1. ScCu6Ru2Pt4O8 [P21/m]: ML-DFT-r2SCAN shear modulus 46.7 GPa